Surrogate-model predictions

Calculations on the nearest-neighbour pair of the Si vacancy and a vacant Si site in hafnon (HfSiO4) with estimated HSE06 yield a binding energy of the -5 complex of -0.51 eV. With estimated HSE06, we obtain for Fe occupying one Hf site with the Ni_i defect as its nearest neighbour in baddeleyite-type HfO2 (remark: shallow levels aren't counted) a +1/0 level, VBM-referenced of 2.29 eV. With ML-HSE06, we obtain for interstitial As in the +3 charge state in rhombohedral LaAlO3 an activation energy for migration of 1.92 eV. With ML-estimated HSE06, we obtain for a nearest-neighbor pair of a V_Si vacancy and a B atom occupying a Si site in α-quartz SiO2 a complex binding energy for total charge -2 of 0.37 eV. With surrogate HSE06, we obtain for a vacancy on the boron site paired with an iron atom at an interstitial site in zinc-blende BAs (remark: shallow levels aren't counted) a E(+1/0) − E_VBM of 0.14 eV. With ML-estimated r2SCAN, we obtain for interstitial nickel diffusion in MgO in Fm-3m (rock-salt, charge +1) a migration barrier of 0.25 eV. Calculations on the nearest-neighbour pair of a single Ca atom replacing Ga and Ge at a site normally held by Ga in wurtzite GaN with estimated HSE06 (remark: shallow levels aren't counted) yield a +1/0 level below the conduction band minimum of 3.02 eV. Calculations on a complex of a Re atom occupying an Al site and Y substituting for Al in wurtzite AlN with ML-HSE06 yield a binding energy (positive if they attract) (Re_Al(+2) + Y_Al(0) → Re_Al–Y_Al(+2)) of 0.15 eV. With ML-HSE06, we obtain for a single Fe interstitial in the first coordination shell of interstitial Na in ceria (CeO2) in Fm-3m (remark: shallow levels aren't counted) a position of the +3/+2 level above the VBM of 2.22 eV. With ML-estimated HSE06, we obtain for a Ni_i interstitial beside substitutional Pt on the Si sublattice in c-Si an energy released by the reaction Pt_Si(+1) + Ni_i(0) → Pt_Si–Ni_i(+1) of 0.39 eV. With ML-predicted HSE06, we obtain for a complex of a Cl atom occupying a C site and In on the Si site in 4H-SiC (remark: shallow levels aren't counted) a thermodynamic +1/0 level above the valence band of 2.52 eV. Calculations on the first-neighbour pair formed by an interstitial Cl atom and Ti substituting for O in rutile TiO2 with ML-predicted HSE06 (remark: shallow levels aren't counted) yield a charge transition level (+1/0) below the conduction band minimum of 0.52 eV. With ML-predicted HSE06, we obtain for the Fe-on-Ga substitution and C substituting for Ga side by side in zinc-blende GaAs a binding energy for C_Ga(+1) + Fe_Ga(0) → C_Ga–Fe_Ga(+1) of 0.13 eV. Calculations on Ta atom at an interstitial site, q = +3 in Ge in Fd-3m (diamond-cubic) with estimated r2SCAN yield a rate-limiting migration barrier of 1.44 eV. Calculations on a single As atom replacing Ge and substitutional K on the Si site side by side in zinc-blende SiGe in F-43m (an ordered alloy) with ML-HSE06 (remark: shallow levels aren't counted) yield a thermodynamic charge transition level (-1/-2) from the valence band of 0.77 eV. With ML-estimated HSE06, we obtain for a nearest-neighbor pair of a Na interstitial and N on the B site in h-BN (remark: shallow levels aren't counted) a transition level below conduction band (+1/0) of 2.41 eV. Calculations on Cu on Zn's site next to Cu on Zn's site in wurtzite ZnO with estimated HSE06 yield a binding energy (positive if they attract) (Fermi level at mid-gap) of 0.19 eV. Calculations on Be on Zr's site next to Cl on O's site in monoclinic ZrO2 with ML-HSE06 (remark: shallow levels aren't counted) yield a ε(+1/-1) measured down from the conduction band edge of 3.89 eV. With estimated HSE06, we obtain for a single H interstitial immediately neighbouring Be occupying one Ga site in zinc-blende GaP (remark: shallow levels aren't counted) a transition level above valence band (0/-2) of 1.92 eV. Calculations on O migration by the interstitial mechanism in InP in F-43m (zinc-blende, charge -2) with surrogate r2SCAN yield a hopping barrier for long-range diffusion of 1.84 eV. With ML-HSE06, we obtain for a complex of carbon in place of one oxygen atom and an O_i interstitial in bixbyite In2O3 a binding energy at E_F = the conduction band's bottom of 3.56 eV. With ML-predicted HSE06, we obtain for tellurium at an oxygen site beside a Ba_Zn substitution in InGaZnO4 in P2/m (an ordered alloy) a E_B (neutral) of 0.32 eV. Calculations on As on Sr's site next to Y on Ti's site in tetragonal SrTiO3 in I4/mcm with surrogate HSE06 yield an energy lowering upon pairing, As_Sr(+3) + Y_Ti(-1) → As_Sr–Y_Ti(+2) of 0.39 eV. Calculations on a selenium atom occupying a sulfur site paired with interstitial oxygen in zinc-blende ZnS with ML-estimated HSE06 yield a Fermi-level-dependent binding energy at mid-gap of 0.14 eV. Calculations on a nearest-neighbor pair of a La_Ga substitution and substitutional C on the Ga sublattice in monoclinic Ga2O3 with ML-HSE06 yield a neutral-state association energy of 0.7 eV. With surrogate HSE06, we obtain for the P_O-Ti_Sn complex in cassiterite (SnO2) (remark: shallow levels aren't counted) a +5/+3 level, VBM-referenced of 1.17 eV. With ML-predicted r2SCAN, we obtain for vacancy-mediated tin diffusion in NiSi2 in Fm-3m (fluorite-type, on Ni's site, paired with a vacancy of Ni) an activation energy for migration of 3.59 eV. Calculations on an Al-for-W substitution next to an interstitial vanadium atom in 2H-WSe2 with ML-estimated HSE06 yield a binding energy of the complex (isolated defects minus complex) for neutral defects of 3.5 eV. With ML-estimated r2SCAN, we obtain for interstitial F diffusion in CdTe in F-43m (zinc-blende, charge -1) a migration barrier of 0.92 eV. With ML-HSE06, we obtain for the Mn interstitial as a nearest neighbour of an interstitial H atom in bulk 2H-MoS2 (remark: shallow levels aren't counted) a +1/0 thermodynamic level below the CBM of 0.35 eV. Calculations on a nearest-neighbor pair of an extra, interstitial N atom and a Li_i interstitial in orthorhombic Si2N2O with surrogate HSE06 yield an energy lowering upon pairing, Li_i(+1) + N_i(-3) → Li_i–N_i(-2) of 3.75 eV. With estimated HSE06, we obtain for a Li_i interstitial beside a nitrogen vacancy in β-Si3N4 a binding energy (positive if they attract) (v_N(+1) + Li_i(+1) → v_N–Li_i(+2)) of -0.18 eV.